# Machine-learning estimates for real and hypothetical materials (not simulated directly)

ML-r²SCAN predicts that orthorhombic Au3Pd10PtSc2 [Cmc21] has a modulus of rigidity (G) of 53 GPa.
ML-r2SCAN+rVV10 gives trigonal CaMg2Sb2(10-11)/cubic TiN(100) (remark: this method failed a lab check) a work per unit area to separate the interface into two free surfaces of 0.82 J/m².
ML-r2SCAN with HSE06 band edges gives the TiPt3/α-Ga2O3(0001) interface (remark: this method failed a lab check) an electron barrier height of 0.78 eV.
an ML model of a learned potential predicts that non-crystalline GeSiTe (atomic ratio Ge:Si:Te = 7:16:77) has a mass density ρm of 4.90 g/cm3.
ML-r²SCAN gives the AuCu/Ga2AsSb(110) interface a specific interface energy γi of 0.55 J/m².
ML-HSE06 predicts that the rhombohedral HgO3Sr2(10-14) surface [R-3m] (from the bulk band edges) has an ionization potential (IP) of 5.17 eV.
ML-r²SCAN gives the rhombohedral AlAu3Be2(12-32) surface [R-3m] a WF of 4.72 eV.
an ML model of a learned potential predicts that non-crystalline Si–Y–O–N (24.8 at.% Si, 14.6 at.% Y, 38.8 at.% O and 21.8 at.% N) has a mass density ρm of 3.75 g/cm3.